Estimates for ideal, clean interfaces

Task: estimate the estimated r²SCAN+rVV10 result for the Ta5B6 (010) (Cmmm)/RbN3 (001) (I4/mcm) interface (remark: this method failed a lab check: work of separation).
Answer: W_sep 2.16 J/m^2

Q: What does estimated r²SCAN+rVV10 give for RuAl (110) on a scheelite-structured BaWO4 (001) substrate (remark: this method failed a lab check: a work of adhesion's change between two substrates)?
A: The W_sep is 0.62 J/m^2.